Machine-learning estimates, not calculations

Task: estimate the estimated r2SCAN+rVV10 result for the P63/mcm Ta5N6(0001)/P-3m1 CaMg2N2(0001) interface (remark: this method failed a lab check: work of separation).
Answer: W_sep 2.13 J m-2

Q: What does estimated r2SCAN+rVV10 give for the Pnma HfSi(210)/Fm-3m Au(100) interface?
A: The W_sep is 2.83 J m-2.

Q: What does estimated r2SCAN+rVV10 give for the P-4m2 InGaAs2(100) [zincblende (110)]/Fm-3m LiI(110) interface?
A: The W_sep is 0.6 J m-2.

Task: estimate the estimated r2SCAN+rVV10 result for the Pm-3m ThRh3(110)/P6/mmm ScB2(11-20) interface.
Answer: W_sep 5.07 J m-2